Estimates, from a fitted model

# ML-estimated lattice component of the thermal conductivity [W/(m K)]
Nd0.85Fe3.6Rh0.4Sb12 is 1.16
K2CdGeO4 (I-42m, No. 121) is 1.90
Zr0.01VFe1.1Sb0.99 is 10.6
PrGa2Si is 3.63
Si6PdRu is 7.4
CaW(NiSb)2 is 2.82
ScZnSN is 6.5
Na0.47Li0.03GePb1.75S4 is 0.483